formula; symmetry; functional; result
CrFeS4; P-1; ML-r²SCAN with spin–orbit coupling; valence spin splitting 0.00 meV
WNiSi2; P2_1; ML-DFT-r2SCAN; resistivity times mean free path 38.5 ×10⁻¹⁶ Ω m²